crystalline Hf₃Ta electrode on a-HfO₂ | ML-r2SCAN (remark: a learned potential made the glass; this method failed a lab check) | effective metal work function: 3.59 eV
CoTi electrode on a-ZrO₂, with 2 interfacial O atoms per nm² | ML-r2SCAN (remark: a learned potential made the glass; this method failed a lab check) | effective metal work function: 3.80 eV
MgTi electrode on a-Al₂O₃ | ML-r2SCAN (remark: a learned potential made the glass; this method failed a lab check) | effective metal work function: 3.43 eV
Os₃Al electrode on a-Al₂O₃ | ML-r2SCAN (remark: a learned potential made the glass; this method failed a lab check) | effective metal work function: 4.23 eV
V3Zr on amorphous SiO2 | ML-r2SCAN (remark: a learned potential made the glass; this method failed a lab check) | effective metal work function: 3.67 eV
largely disordered Zn₃Nb electrode on a-ZrO₂ | ML-r2SCAN (remark: a learned potential made the glass; this method failed a lab check) | effective metal work function: 3.82 eV
Ag₃Ir electrode on a-ZrO₂, with 7 interfacial O atoms per nm² | ML-r2SCAN (remark: a learned potential made the glass; this method failed a lab check) | effective metal work function: 5.73 eV
crystalline NbPt electrode on a-HfO₂, with 7 interfacial O atoms per nm² | ML-r2SCAN (remark: a learned potential made the glass; this method failed a lab check) | effective metal work function: 4.67 eV
PtSn on amorphous HfSiO4 with 7 O/nm² between them | ML-r2SCAN (remark: a learned potential made the glass; this method failed a lab check) | effective metal work function: 5.51 eV
crystalline Ta₃WC₄ electrode on a-Al₂O₃ | ML-r2SCAN (remark: a learned potential made the glass; this method failed a lab check) | effective metal work function: 3.93 eV
crystalline TaVN₂ electrode on a-HfO₂, with 7 interfacial O atoms per nm² | ML-r2SCAN (remark: a learned potential made the glass; this method failed a lab check) | effective metal work function: 5.21 eV
crystalline Mo electrode on a-ZrO₂, with 4.5 interfacial O atoms per nm² | ML-r2SCAN (remark: a learned potential made the glass; this method failed a lab check) | effective metal work function: 4.21 eV